Machine-learning estimates, not calculations

[ML-estimated r2SCAN meta-GGA] Ge (No. 227), Ge-vacancy-assisted migration of Ge-site Ca, diamond-cubic, charge state -2: migration barrier = 1.97 eV
[surrogate HSE06 hybrid DFT] cubic Y2O3 (No. 206), interstitial Li next to interstitial Cu: binding energy (positive if they attract) (Cu_i(+1) + Li_i(+1) → Cu_i–Li_i(+2)) = -0.09 eV
[ML-predicted r2SCAN meta-GGA] SiC (No. 186), diffusion of interstitial Sn, 4H, charge state +4: migration barrier = 3.47 eV
[ML-predicted HSE06 hybrid DFT] alpha-Al2O3, interstitial H next to a Nb substitutional on Al: binding energy (positive if they attract) (Nb_Al(+1) + H_i(-1) → Nb_Al–H_i(0)) = 2.37 eV
[surrogate HSE06 hybrid DFT] zincblende GaSb, Sb monovacancy next to a S substitutional on Sb: binding energy (positive if they attract) (S_Sb(+1) + v_Sb(+1) → S_Sb–v_Sb(+2)) = 0.11 eV
[surrogate HSE06 hybrid DFT] MgO (Fm-3m), Zn on Mg's site next to interstitial Cr: binding energy (positive if they attract) (Fermi level at the conduction band's bottom) = 0.94 eV
[ML-predicted HSE06 hybrid DFT] quartz (SiO2) (No. 154), interstitial vanadium next to a Nb substitutional on Si: binding energy (positive if they attract) (Nb_Si(-1) + vanadium_i(0) → Nb_Si–vanadium_i(-1)) = 1.39 eV
[surrogate HSE06 hybrid DFT] CaF2 (Fm-3m), K on Ca's site next to Mg on Ca's site (remark: shallow levels aren't counted): transition level above valence band (0/-1) = 1.59 eV